# Output of a DFT surrogate for possibly hypothetical materials

- Ho2Al3Co2Ge5 [#166]: ML-r2SCAN meta-GGA incompressibility 103 GPa
- GeSi8C9 [#44]: ML-r²SCAN+rVV10 incompressibility 226 GPa
- LuCu3 [#115]: ML-r2SCAN meta-GGA incompressibility 109 GPa
- Ba9Ca21Mg4Rh3 [#1]: ML-r2SCAN meta-GGA incompressibility 16.1 GPa
- Fe2YO2F5 [#14]: ML-r²SCAN+U incompressibility 108 GPa
- AlReGa2O8 [#2]: ML-r²SCAN+U incompressibility 207 GPa
- Sr5V2 [R-3m]: ML-r2SCAN meta-GGA incompressibility 16.5 GPa
- PbHg31S32 [#215]: ML-r2SCAN meta-GGA incompressibility 57 GPa
- FeSi4Ru [#191]: ML-r2SCAN meta-GGA incompressibility 179 GPa
- Sc3Zr4MoN8 [R-3m]: ML-r2SCAN meta-GGA incompressibility 250 GPa
- La3ZrAs5 [#193]: ML-r2SCAN meta-GGA incompressibility 77 GPa
- Sc3BN [Cmmm]: ML-r2SCAN meta-GGA incompressibility 125 GPa